compound & space group & case & theory & remark & result \\
\hline
Ga₂Ba₃O₆ & R3, #146 & - & ML-r2SCAN+rVV10 shifted to the HSE06 gap & - & RI at 589 nm (polarization ⊥ c) 1.86 \\
Ti₃La₇Cs₃O₁₈ & P6₃/mmc, #194 & - & ML-r2SCAN meta-GGA & - & F_vib(100 K) 50.0 meV per atom \\
SrCdMgSb2 & P3m1 & - & ML-r2SCAN meta-GGA & - & total magnetic moment per atom 0.000 μB/atom \\
Mo₁₁Si₅ & I422, #97 & - & ML-r2SCAN meta-GGA & - & small-sphere absorption in water over the 400–700 nm range 10.3 μm²/μm³ \\
Mn₆Mg₃SrBa₂O₁₈ & P-1, #2 & - & ML-r2SCAN meta-GGA & - & mean sound speed 4.00 km/s \\
Sn₂CuBaF₈ & P-1, #2 & - & ML-r2SCAN+U & - & energy separation to the next conduction band of the same spin 2.32 eV \\
TiNiF₆ & R-3, #148 & temp. 300 K & ML-r2SCAN+U & - & 90% quantile of the κ_L-weighted phonon frequency distribution 219 cm^-1 \\
AgZn₄Te₂Se & Pm, #6 & - & ML-r2SCAN meta-GGA & - & bulk modulus divided by modulus of rigidity 2.84 \\
ZnMg₂S₃ & Cc, #9 & substitutional lithium impurity at the magnesium site, Δμ at the growth limit of lowest defect ΔH_f & ML-r2SCAN with HSE06 band edges & further charges may be stable & E_f(q = +1, E_F = E_VBM) 0.92 eV \\
Ba₂SbI & R-3m, #166 & - & ML-r2SCAN+rVV10 shifted to the HSE06 gap & - & optical anisotropy Δn (589 nm) 0.111 \\
AcYRb₂S₄ & P2/m, #10 & - & ML-r2SCAN+rVV10 shifted to the HSE06 gap & - & optical birefringence (λ → ∞) 0.089 \\
ZnS/Cd0.0625Mg0.9375Se on Ge0.875Sn0.125(110) & - & - & ML-HSE06 + spin-orbit coupling & - & estimated band gap E_g of the second layer 3.28 eV \\